Rough figures, taken from calculations and perturbed at random.

We consider an O vacancy in monoclinic gallium sesquioxide, for which the approximate HSE06 metastable transition level below conduction band (+2/+1) is -0.18 eV.
If you need the segregation energy (from the interior of Si0.5Ge0.5) for S in place of Ge or Si at the interface of Si0.5Ge0.5 on Ge(001) (1.55×10¹⁴ per cm²) (remark: the alloy is an ordered stand-in), approximate r²SCAN gives about 0.0 eV.
Estimated conduction band offset (In0.5Al0.5P less In0.5Ga0.5P) for the junction between the In0.5Al0.5P layer and the underlying (001)-oriented In0.5Ga0.5P (approximate r²SCAN): 0.41 eV.
The short answer is that the approximate r²SCAN segregation energy (from the interior of Si) for H_i at the Si0.75Ge0.25/Si(110) heterointerface (1.19×10¹⁴ per cm²) (remark: the alloy is an ordered stand-in) is about 0.0 eV.
If approximate r2SCAN with hybrid band edges is used for an a-Zn0.8Ta0.2O1.3/ML WS2 gate stack (remark: a learned potential made the glass; this method failed its lab check), the resulting electron barrier is 0.17 eV.
Modelling interstitial H next to interstitial H in wurtzite AlN (P63mc) with approximate HSE06, one finds that the metastable transition level below conduction band (-1/-2) is about 2.80 eV.
Within the approximate r²SCAN approximation, the solute-vacancy binding energy (positive if they attract) for V_Mo-mediated Ni_Mo diffusion in molybdenum (Mo) takes the value about 0.27 eV.
In this work, the lowest energy found relative to the nearest pair (charge +4, 4.54 Å apart) for C on Ga's site next to a vacancy of N in wurtzite GaN (P63mc) (remark: C_Ga–v_N can rearrange into a lower defect) at the approximate r²SCAN level is 2.0 eV.
For the cubic ZrOS(110)/rhombohedral CaCN2(11-20) interface, the conduction offset (film less substrate) at the approximate r2SCAN+rVV10 with HSE06 band edges level of theory is -1.5 eV.
The approximate r²SCAN number for the lowest energy found relative to the nearest pair (charge -1, 4.47 Å apart) of a substitutional Ta impurity at the Zr site next to a substitutional C impurity at the O site in baddeleyite (zirconium(IV) oxide) is 0.70 eV.
The value we adopt for the approximate r2SCAN+rVV10 with HSE06 band edges hole barrier from the lower sheet into the upper of CaFI on BiOCl (remark: this method failed a lab check: barrier for holes) is about -1.35 eV.
